Pd₂In₂O₇ (Fd3̄m, cubic) | ML-r2SCAN meta-GGA | electronic permittivity by r2SCAN: 8.1